compound & theory & remark & density (d) [g/cm^3] \\
\hline
amorphous Zn$_{0.69}$Si$_{0.17}$Mg$_{0.09}$In$_{0.05}$O$_{x}$ & ML-r2SCAN+rVV10 & a learned potential made the glass & 4.78 \\
amorphous Si$_{0.54}$Ge$_{0.35}$Nb$_{0.11}$O$_{x}$ & ML-r2SCAN+rVV10 & a learned potential made the glass & 2.91 \\
amorphous Zn–Se–S (50 at.% Zn, 23 at.% Se and 27 at.% S) & ML-r2SCAN+rVV10 & a learned potential made the glass & 4.48 \\
amorphous Y96Hf4 oxide & ML-r2SCAN+rVV10 & a learned potential made the glass & 5.29 \\
amorphous Si-Ca-Mg-O-N (cation ratio Si:Ca:Mg = 73:20:7, N/(N+O) = 0.47) & ML-r2SCAN+rVV10 & a learned potential made the glass & 2.83 \\
amorphous AlHfNbO$_{x}$ (Al:Hf:Nb = 82:13:5) & ML-r2SCAN+rVV10 & a learned potential made the glass & 4.40 \\
amorphous TaPbO$_{x}$ (Ta:Pb = 83:17) & ML-r2SCAN+rVV10 & a learned potential made the glass & 7.72 \\
amorphous Sn79Pd14Mg7 oxide & ML-r2SCAN+rVV10 & a learned potential made the glass & 6.36 \\
amorphous TiGePO$_{x}$ (Ti:Ge:P = 79:13:8) & ML-r2SCAN+rVV10 & a learned potential made the glass & 3.76 \\
amorphous Ti–Zn–N (70 at.% Ti, 13 at.% Zn and 17 at.% N) & ML-r2SCAN & a learned potential made the glass & 5.01 \\
amorphous HfAlCaO$_{x}$ (Hf:Al:Ca = 90:8:2) & ML-r2SCAN+rVV10 & a learned potential made the glass & 9.03 \\
amorphous Ge–Se (58 at.% Ge and 42 at.% Se) & ML-r2SCAN+rVV10 & a learned potential made the glass & 4.86 \\
amorphous Si-Al-Y-O-N (cation ratio Si:Al:Y = 57:30:13, N/(N+O) = 0.25) & ML-r2SCAN+rVV10 & a learned potential made the glass & 3.14 \\
amorphous Al$_{0.74}$B$_{0.11}$Na$_{0.08}$Zr$_{0.07}$O$_{x}$ & ML-r2SCAN+rVV10 & a learned potential made the glass & 3.14 \\
amorphous Fe–Ta–B (87 at.% Fe, 5 at.% Ta and 8 at.% B) & ML-r2SCAN & a learned potential made the glass & 8.27 \\
amorphous Ta$_{0.56}$Al$_{0.44}$O$_{x}$ & ML-r2SCAN+rVV10 & a learned potential made the glass & 6.16 \\